Approximate values from a learned model

* rhombohedral N2O2Pt (R-3m): ML-r2SCAN+rVV10 shifted to the HSE06 gap absorption threshold for vertical transitions at α = 1 μm⁻¹ 3.85 eV
* triclinic C2H20SrN6O12S2 (P-1): ML-r2SCAN+rVV10 cohesive energy 4.05 eV atom⁻¹
* BaSrSnSb2 (Cmc21): ML-r2SCAN+rVV10 isochoric specific heat capacity (298 K) 0.208 J g⁻¹ K⁻¹
* tetragonal AsS7ScSr3 (P-42m): ML-r2SCAN+rVV10 shifted to the HSE06 gap index of refraction along c at a wavelength of 589 nm 2.41
* Ni9InGe2 (P4/mmm): ML-r²SCAN μ0M 0.107 T
* tetragonal CuSb2Ti5 (I4/mcm): ML-r²SCAN Fermi-level spin polarization magnitude 0.9 %
* rhombohedral Li2O12PdTe3 (R-3m): ML-r2SCAN shifted to the HSE06 gap absorption threshold for vertical transitions at α = 10 μm⁻¹ 3.85 eV
* orthorhombic AuCuSSe (I2_12_12_1), at 300 K: ML-r²SCAN frequency ω at which the normalized cumulative κL reaches 50% 29.2 1/cm
* monoclinic Cl4CsHgK (P2_1/m): ML-r2SCAN+rVV10 shifted to the HSE06 gap birefringence Δn at 589 nm 0.045
* rhombohedral AgSSe (R3m): ML-r2SCAN+rVV10 Debye temperature 176 K
* orthorhombic N2RaSi (Cmce): ML-r2SCAN+rVV10 and PBEsol+U highest polar longitudinal optical phonon frequency 1010 1/cm
* monoclinic ordered K1.5Cs0.5WO4 (C2/c): ML-r²SCAN mean vibrational frequency 293 1/cm
* Ti4TaIn2 (I4/mcm): ML-r²SCAN elastic constant C11 177 GPa
* tetragonal CuInPSe4 (I-4): ML-r2SCAN+rVV10 and r2SCAN maximum e31,f of a clamped film 0.249 C/m²
* rhombohedral GeOs3Sc2 (R-3m): ML-r²SCAN σ_abs/V for a small spherical nanoparticle in water at λ = 400–700 nm 13.8 μm²/μm³
* Ba4SnSb (I41/amd): ML-r²SCAN interconnect figure of merit ρλ 66 ×10⁻¹⁶ Ω m²